Estimates, from a fitted model

For each compound: ML-estimated compression modulus [GPa]; ML-estimated melting point [K]; ML-estimated volume per atom [Å³ per atom]; ML-estimated thermal conductivity [W/(m K)]
BaFe2 = 44.8 1084 22 5.4
NiH$_2$SeO$_5$ = 54 843 10.3 3.06
CeGeO$_4$ = 171 1779 12.7 8.0
cubic Sm$_{1.86}$Bi$_{0.14}$Ir$_2$O$_7$ (Fd$\bar{3}$m, #227) = 199 1911 12.5 3.21
Mg$_{0.98}$Fe$_{0.02}$O$_2$H$_2$ = 42.1 1006 8.1 13.6
KVH3NO3 = 25.4 701 12.0 1.58
C$_6$N$_7$Se$_3$ = 8.8 361 17.9 3.14
Y$_5$Sc$_3$ = 46.3 1628 30 11.8